A fitted model's guesses for possibly hypothetical materials:

Ba2CaPd3Pt (space group I4mm, #107) by ML-PBEsol with spin–orbit coupling => electron-phonon resistivity at 300 K 34.4 uOhm cm
La3Ru (space group Pnma, #62) by ML-r2SCAN meta-GGA => electron-phonon resistivity at 300 K 319 uOhm cm
CePtGa2 (space group P21/c, #14) by ML-DFT (PBEsol) => electron-phonon resistivity at 300 K 112 uOhm cm
CaInN (space group Cmcm, #63) by ML-r2SCAN meta-GGA => electron-phonon resistivity at 300 K 30.2 uOhm cm